These calculated values have been blurred a little, so none is exact.

The approximate HSE06 migration barrier height along [1 -1 0] for F migration by the interstitial mechanism in GeO2 (P42/mnm, rutile, charge +1) is 2.09 eV.
Property: Qd; system: diffusion of the In(Mo)-V(Mo) complex in Mo (molybdenum) (Im-3m, bcc); approximate r²SCAN value: about 4.23 eV.
With exchange and correlation described by approximate HSE06, the Eb (positive means attraction) for neutral defects for Y on Hf's site next to Y on Hf's site in HfSiO4 (I41/amd) is about 0.42 eV.
The ΔE (interface interstitial minus main interface site) obtained with approximate HSE06 for an interstitial Li atom at the GaAs-on-Ge(110) interface (1.46×10¹⁴ cm⁻²) is about 0.01 eV.
The approximate HSE06 number for the Eb (positive means attraction) for Fermi level in the middle of the gap of a N–O defect pair (N(Ge)–O(i)) in diamond-cubic germanium (Fd-3m) is 0.8 eV.
For interstitial In (In(i)) diffusion in LiTaO3 (lithium tantalate) (R3c, rhombohedral, triply positive), the approximate r²SCAN upper-bound migration barrier for 3D percolation is about 4.12 eV.
